Learned estimates of DFT results for real and hypothetical materials

Crystal & Functional & Remark & Φ$_{Bn}$ [eV] \\
\hline
6H SiC (10$\bar{1}$0) covered by cubic YH$_2$ (111) & ML-r2SCAN+rVV10 with HSE06 band edges & this method failed a lab check & 1.46 \\
tetragonal Ba$_2$ZnN$_2$ (110) covered by perovskite Ti$_3$AlN (100) & ML-r2SCAN+rVV10 with HSE06 band edges & this method failed a lab check & -0.06 \\
tetragonal ZnGeP$_2$ (110) covered by WC-type MoP (10$\bar{1}$0) & ML-r2SCAN+rVV10 with HSE06 band edges & this method failed a lab check & 0.89 \\
cubic CaS (100) covered by monoclinic CuAl (10$\bar{1}$) & ML-r2SCAN+rVV10 with HSE06 band edges & this method failed a lab check & 0.83 \\
P6/mmm SrPd5(0001) on Fm-3m AgBr(111) & ML-r2SCAN+rVV10 with HSE06 band edges & this method failed a lab check & 0.71 \\
orthorhombic Ag$_2$SeO$_4$ (011) covered by orthorhombic Nb$_3$B$_4$ (101) & ML-r2SCAN+rVV10 with HSE06 band edges & this method failed a lab check & 0.07 \\
cubic ZnSe (110) covered by hexagonal WC (10$\bar{1}$0) & ML-r2SCAN+rVV10 with HSE06 band edges & this method failed a lab check & 0.61 \\
tetragonal CuInS$_2$ (110) covered by tetragonal ZrSiS (001) & ML-r2SCAN+rVV10 with HSE06 band edges & this method failed a lab check & 0.34 \\
hexagonal MgTe (10$\bar{1}$0) covered by orthorhombic AuSn$_4$ (001), fit 3 & ML-r2SCAN+rVV10 with HSE06 band edges & this method failed a lab check & 1.79 \\
cubic KMnF$_3$ (100) covered by cubic MgAu (110) & ML-r2SCAN+rVV10 with HSE06 band edges & this method failed a lab check & 2.03 \\
TiSi2-type RuAl$_2$ (001) covered by tetragonal W$_2$B (211) & ML-r2SCAN+rVV10 with HSE06 band edges & this method failed a lab check & 0.73 \\
P63/mmc Ru(0001) on P2/c GdTaO4(010) & ML-r2SCAN+rVV10 with HSE06 band edges & this method failed a lab check; 4f levels left out & 1.26 \\
rhombohedral BiFeO$_3$ (11$\bar{2}$0) covered by orthorhombic YGe (111) & ML-r2SCAN+rVV10 with HSE06 band edges & this method failed a lab check & 0.91 \\
rhombohedral TlBiS$_2$ (10$\bar{1}$4) covered by rhombohedral Bi (0001) & ML-r2SCAN+rVV10 with HSE06 band edges & this method failed a lab check & -0.24 \\
cubic CaF$_2$ (111) covered by tetragonal Mo$_2$B (001) & ML-r2SCAN+rVV10 with HSE06 band edges & this method failed a lab check & 2.91 \\
orthorhombic Ba$_2$ZnBi$_2$ (010) covered by hexagonal Hf (10$\bar{1}$1) & ML-r2SCAN+rVV10 with HSE06 band edges & this method failed a lab check & 0.06 \\
trigonal SiO$_2$ (01$\bar{1}$1) covered by tetragonal TiAl$_3$ (112) & ML-r2SCAN+rVV10 with HSE06 band edges & this method failed a lab check & 2.97 \\
orthorhombic V$_2$MoO$_8$ (010) covered by fcc Cu (111) & ML-r2SCAN+rVV10 with HSE06 band edges & this method failed a lab check & -0.07 \\
tetragonal Ba$_2$PbO$_4$ (001) covered by TaN (10$\bar{1}$0) (P$\bar{6}$2m) & ML-r2SCAN+rVV10 with HSE06 band edges & this method failed a lab check & -0.28 \\
chalcopyrite MgGeAs$_2$ (001) covered by hexagonal YGa$_2$ (0001) & ML-r2SCAN+rVV10 with HSE06 band edges & this method failed a lab check & 0.75 \\
trigonal SiS$_2$ (0001) covered by tetragonal TaTe$_4$ (100) & ML-r2SCAN+rVV10 with HSE06 band edges & this method failed a lab check & 0.54 \\
β-BeO$_2$H$_2$ (011) covered by cubic TmMg (100) & ML-r2SCAN+rVV10 with HSE06 band edges & this method failed a lab check; 4f levels left out & 1.43 \\
monoclinic AlNbO$_4$ (20$\bar{1}$) covered by α-Al (100), fit 3 & ML-r2SCAN+rVV10 with HSE06 band edges & this method failed a lab check & 1.57 \\
P63/mmc Ti(10-10) on I4122 ZnBi2(100) & ML-r2SCAN+rVV10 with HSE06 band edges & this method failed a lab check & 0.07 \\
monoclinic Y$_2$SiO$_5$ (10$\bar{1}$) covered by monoclinic Pd$_7$Se$_2$ (10$\bar{1}$) & ML-r2SCAN+rVV10 with HSE06 band edges & this method failed a lab check & 3.12 \\
tetragonal SnO$_2$ (100) covered by fcc Rh (100) & ML-r2SCAN+rVV10 with HSE06 band edges & this method failed a lab check & 0.12 \\
Fm-3m ScAs(100) on P63mc CdSe(10-10) & ML-r2SCAN+rVV10 with HSE06 band edges & this method failed a lab check & 0.24 \\
P-6m2 TaN(10-11) on R3m MoS2(0001) & ML-r2SCAN+rVV10 with HSE06 band edges & this method failed a lab check & 0.52 \\
trirutile ZnSb$_2$O$_6$ (101) covered by orthorhombic SrSn (001) & ML-r2SCAN+rVV10 with HSE06 band edges & this method failed a lab check & -0.42 \\
cubic KCl (100) covered by orthorhombic Ag$_3$Sn (001) & ML-r2SCAN+rVV10 with HSE06 band edges & this method failed a lab check & 2.83 \\
orthorhombic SrHfO$_3$ (010) covered by orthorhombic SrSn (010) & ML-r2SCAN+rVV10 with HSE06 band edges & this method failed a lab check & 0.97 \\
I4/m Nb5Te4(100) on P63mc ZnO(11-20) & ML-r2SCAN+rVV10 with HSE06 band edges & this method failed a lab check & 0.00 \\